Approximate values: calculated results with some random noise added.

Approximate HSE06 hybrid DFT | vacancy-assisted diffusion of substitutional Sc on La sites in hexagonal La2O3 (P-3m1, #164, -3 charge state) | Em in the (0 0 1) plane | 1.70 eV
Within the approximate HSE06 hybrid DFT approximation, the migration barrier along [0 1 0] for Zr hopping between interstitial positions in β-Ga2O3 (C2/m, #12, +4 charge state) (remark: In r2SCAN a form with the displaced host atom further from the guest, or the host further rearranged, lies up to 0.2 eV below the lowest compact form) takes the value 1.2 eV.
With approximate r2SCAN meta-GGA, the Em in the (0 0 1) plane for Cl hopping between interstitial positions in hexagonal La2O3 (P-3m1, #164, -1 charge state) (remark: In r2SCAN a form with the displaced host atom further from the guest, or the host further rearranged, lies up to 0.4 eV below the lowest compact form) is 0.9 eV.
Question: For P migration by the interstitial mechanism in LaAlO3 (R-3c, rhombohedral, charge +5) (remark: r2SCAN's barrier changed by +0.54 eV from the smaller supercell to the larger, so it may not be converged in the cell's size), what is the Em (3D) in approximate HSE06 hybrid DFT? Answer: about 1.4 eV.
With approximate r2SCAN meta-GGA, the Em (3D) for H hopping between interstitial positions in rock-salt TiC (Fm-3m, #225) is 0.53 eV.
Approximate r2SCAN meta-GGA puts the Em in the (0 0 1) plane for O hopping between interstitial positions in 4H-SiC (P6_3mc, #186, neutral) at about 2.95 eV.
We report the approximate r2SCAN meta-GGA Em (3D) for Na hopping between interstitial positions in zinc-blende InP (F-43m, #216, +1 charge state) as 0.80 eV.
In the case of Ag hopping between interstitial positions in rhombohedral YOF (R-3m, #166, +1 charge state), the Em (3D) from approximate r2SCAN meta-GGA is 2.70 eV.
[approximate r2SCAN meta-GGA] The Em (3D) for vacancy-assisted diffusion of substitutional S on P sites in zinc-blende InP (F-43m, #216, neutral) is 2.1 eV.
Approximate HSE06 hybrid DFT puts the Em (3D) for F hopping between interstitial positions in ordered zinc-blende Si0.5Ge0.5 (F-43m, #216, +1 charge state) (remark: At the lowest form or the saddle a carrier is only weakly bound, and spreads over much of the supercell) at about 2.07 eV.
Applied to Al hopping between interstitial positions in zinc-blende BAs (F-43m, #216, +1 charge state) (remark: In r2SCAN a form with the displaced host atom further from the guest, or the host further rearranged, lies up to 0.7 eV below the lowest compact form), approximate HSE06 hybrid DFT gives the Em (3D) as about 0.93 eV.
